Estimated by a model fitted to DFT

When SRO(010) [Pnma] on top of Bi2MoO6(100) [Pca21] is calculated with surrogate r2SCAN+rVV10 (remark: this method failed a lab check: work of separation), the work of separation is 1.29 J/m².